Learned estimates of DFT results for known or invented materials

Task: estimate the ML-DFT-PBEsol result for orthorhombic AuPt$_{11}$Nb$_6$Ti$_4$ (Cmc2$_1$).
Answer: electrical resistivity at 300 K 55 uOhm cm

Q: What does ML-DFT-r2SCAN give for P and Ru on each other's sites in CaRu4P3 (P4/mmm) (charge: 0)?
A: The ΔE for site exchange of a nearby atom pair is 3.85 eV.

Q: What does ML-DFT-r2SCAN give for the (111) surface of ScNi2In (Fm-3m)?
A: The WF is 3.28 eV.

Task: estimate the ML-DFT-r2SCAN result for ScRh5As (P4/mmm).
Answer: ħω_p 4.79 eV

Task: estimate the ML-r2SCAN+D3 result for a-S-Sb-Ge (9 at.% Sb and 5 at.% Ge, balance S) (remark: a learned potential made the glass).
Answer: predicted bandgap energy with band tails omitted 2.04 eV

Q: What does ML-DFT-r2SCAN give for Hf4Os3Ir (Im-3m)?
A: The ħω_p is 4.49 eV.

Q: What does ML-r2SCAN with HSE06 band edges give for GaN(000$\bar{1}$) covered by Ru$_2$B$_3$ (remark: this method failed a lab check)?
A: The Schottky barrier to the conduction band is 0.54 eV.

Q: What does ML-DFT-PBEsol give for hexagonal In$_2$CoAl$_3$Sc$_3$ (P$\bar{6}$2m)?
A: The bulk modulus B$_0$ is 90 GPa.

Q: What does ML-r2SCAN+rVV10 with HSE06 band edges give for the TmN(100)/AgSbF$_6$(100) interface (remark: 4f levels left out)?
A: The VBO (TmN relative to AgSbF$_6$) is 3.18 eV.

Task: estimate the ML-r2SCAN+rVV10 result for rhombohedral Ge$_{13}$Te$_{10}$S$_3$ (R3) (temperature: 300).
Answer: lattice contribution to the thermal conductivity at 300 K (directional average, single isotope per element, r2SCAN + BTE) 1.49 W/m·K

Q: What does ML-r2SCAN+rVV10 with HSE06 band edges give for the NbS$_2$/monolayer ZrS$_2$ junction (remark: this method failed a lab check)?
A: The Schottky barrier to the conduction band is 1.13 eV.

Q: What does ML-r2SCAN+rVV10 give for PtS(112)/1T'-MoTe$_2$(001) (remark: this method failed a lab check)?
A: The work of separation W$_{sep}$ is 0.64 J m⁻².

Task: estimate the ML-DFT-r2SCAN result for hexagonal Pb$_6$GeO$_8$ (P6$_3$mc).
Answer: predicted E$_{gap}$ 2.74 eV

Q: What does ML-r2SCAN, without spin-orbit coupling, over all directions give for trigonal MnCuNaTe$_2$ (P3m1)?
A: The conduction-band effective mass is 1.86 m_e.

Q: What does ML-DFT-r2SCAN give for a single ruthenium impurity atom in cubic Sn (Fd$\bar{3}$m)?
A: The E$_{sol}$ relative to the pure solute element is 2.07 eV.

Task: estimate the ML-HSE06+D3 result for tetragonal CdAs$_2$SnP$_4$ (I$\bar{4}$).
Answer: predicted E$_{gap}$ 1.06 eV